Approximate values: calculated results with some random noise added.

The segregation energy E_seg from the Si0.75Ge0.25 interior that approximate r²SCAN assigns to the O interstitial at the interface between Si0.75Ge0.25 and the Si(001) substrate (0.84×10¹⁴ per cm²) (remark: the alloy is an ordered stand-in; a nearly equal site gives another shift) is 0.04 eV.
Our approximate r²SCAN estimate of the segregation energy E_seg from the Si0.25Ge0.75 interior for Li as an interstitial at the interface of Ge on Si0.25Ge0.75(001) (1.59×10¹⁴ per cm²) (remark: the alloy is an ordered stand-in) is about 0.05 eV.
For Li_i at the Ge/Si(111) heterointerface (1.95×10¹⁴ per cm²), the ΔE_seg (bulk Ge → interface) expected from approximate HSE06 is about -0.06 eV.
Here the segregation energy E_seg from the In0.5Al0.5As interior for N substituting for As or P at the In0.5Al0.5As/InP(001) interface (1.43×10¹⁴ per cm²) is given by approximate HSE06 as 0.2 eV.
The approximate r²SCAN functional places the segregation energy E_seg from the In0.5Ga0.5As interior for Cu_i at the In0.5Al0.5As/In0.5Ga0.5As(001) heterointerface (0.72×10¹⁴ per cm²) at about 0.00 eV.
